These calculated values have been blurred a little, so none is exact.

Next is the In0.5Al0.5P-on-In0.5Ga0.5P(001) heterointerface, where approximate r2SCAN puts the hole barrier from In0.5Al0.5P into In0.5Ga0.5P at -0.31 eV.
Within the approximate PBE0 approximation, the E_bind (isolated defects minus complex) for Hf_La^- + V_La^3- ⇌ (Hf_La–V_La)^4- for Hf substituting for La neighboring a vacancy on the La sublattice in hexagonal La2O3 (P-3m1, no. 164) (remark: Hf_La–v_La(-4) may not be converged) takes the value 0.20 eV.
In approximate dielectric-dependent hybrid + spin-orbit coupling, the hole barrier from the first layer into the second layer associated with the β-Al0.75In0.5Ga0.75O3/β-Ga1.75Al0.25O3 heterojunction, pseudomorphic on β-Al0.25Ga1.75O3(001) (remark: this method failed a lab check: barrier for holes) is 0.3 eV.
Result for a substitutional In impurity (Ge or Si site) at the Ge-on-Si(111) interface (2D concentration of 1.95×10¹⁴ atoms per cm²), approximate r2SCAN level, E(Si site, 1st atomic layer of Si) − E(main interface site): 0.27 eV.
When a Ba5Ta4O15(0001)/Mg3Nb6O11(0001) junction is treated with approximate r²SCAN+rVV10 with HSE06 band edges, the electron barrier from the substrate into the film is about -0.8 eV.
What does approximate HSE06 give for the migration barrier height along [0 0 1] of Ag_i diffusion in rutile SnO2 (P4_2/mnm, no. 136, doubly positive, unpaired electrons: 1)? about 0.78 eV.
For Ga-vacancy-assisted migration of Ga-site Ca in β-Ga2O3 (C2/m, no. 12, net charge -4) (remark: The guest and the vacancy have formal charges of one sign, so they may repel, and be kept together only by the definition; In r2SCAN a form with the empty site further from the guest, or the host further rearranged, lies up to 0.5 eV below the lowest compact form; The r2SCAN search in 90 sites also met a path whose top is at only about 1.8 eV), the approximate r2SCAN highest TS energy among impurity hops is about 1.81 eV.
Modelling a Σ9(221) grain boundary in Cu with C in hole 1 and O for its roomy atom with approximate r2SCAN, one finds that the GB segregation energy E_seg per defect is -1.10 eV.
Modelling the TiRu(100)/YScO3(100) interface (remark: this method failed a lab check: a barrier's change between two metals on one substrate) with approximate r²SCAN+rVV10 with HSE06 band edges, one finds that the n-type SBH is 1.77 eV.
Here the n-type SBH for α-Ga2O3(0001) with a Co2B overlayer (remark: this method failed its lab check) is given by approximate r²SCAN with HSE06 band edges as about 1.10 eV.
In approximate r²SCAN+rVV10 with HSE06 band edges, the n-type SBH associated with P6422 TaSi2(10-10) on P21/m HfSe3(001) (remark: this method failed a lab check: a barrier's change between two metals on one substrate) is -0.2 eV.
The value we adopt for the approximate r2SCAN ΔG_seg at grain boundaries of a solid solution of rhodium in tungsten at a temperature of 500 K is -1.51 eV.
According to approximate HSE06, the E_bind (isolated defects minus complex) for neutral pair from neutral constituents for a vacancy on the N sublattice neighboring a vacancy on the Si sublattice in sinoite (Si2N2O) (remark: v_N–v_Si can rearrange into a lower defect; v_N(0) can rearrange into a lower defect; v_N can rearrange into a lower defect; v_Si can rearrange into a lower defect) equals 4.83 eV.
Here the electron barrier from the substrate into the film for a Sc2O3(100)/Bi2MgO6(100) junction is given by approximate r²SCAN+rVV10 with HSE06 band edges as about 5.14 eV.
Within the approximate r²SCAN (VASP, relaxed, spin orbit: False) approximation, the electron Schottky barrier shift ΔφBn for Sn for Si in the film (site 7, with 7 Ti and 2 Si as neighbours) at a contact of amorphous Ti0.62Si0.38 on Si, sample 1 takes the value 0.0 eV.
